# A fitted model's guesses for possibly hypothetical materials (not first-principles results)

We ran ML-r²SCAN with HSE06 band edges on Ti_Si in Sr3Ta6Si4O26 (P-62m) (at the defect's most favorable μ limit) (remark: further charges may be stable) and found that its formation energy for EF in the middle of the band gap is 0.79 eV.